ML estimates for real and hypothetical materials.

When monolayer Bi$_{2}$Se$_{3}$ supported on Bi(0001) is calculated with ML-r2SCAN+rVV10 with HSE06 band edges (remark: this method failed a lab check), the electron injection barrier is -0.8 eV. We ran ML-r2SCAN+rVV10 on a Li$_{2}$SiS$_{3}$(001) slab in Cc, No. 9 (from the bulk band edges) and found that its ionization energy is 6.1 eV. We ran ML-r2SCAN on MnAu$_{3}$Zn in P2$_{1}$/m, No. 11 and found that its B$_{0}$ is 129 GPa. When a-Ge$_{37}$Sb$_{27}$Se$_{22}$S$_{14}$ is calculated with ML-r2SCAN+D3 (remark: a learned potential made the glass), the predicted band gap (tail states excluded) is 1.2 eV. We ran ML-r2SCAN+rVV10 with HSE06 band edges on the Pb(111)/Sr-terminated SrSnO$_{3}$(010) (orthorhombic perovskite type) interface and found that its electron injection barrier is 0.6 eV. We ran ML-r2SCAN on Ni$_{3}$Si on top of BeTe(001) and found that its γ$_{int}$ is 1.5 J m-2. We ran ML-r2SCAN+rVV10 on Ca(111) on GeO2(101) (rutile structure) (remark: this method failed a lab check) and found that its work of interfacial separation per unit area is 3.6 J m-2. When monolayer MoSe$_{2}$ supported on Pt(111) is calculated with ML-r2SCAN+rVV10 with HSE06 band edges (remark: this method failed a lab check), the electron injection barrier is 1.0 eV.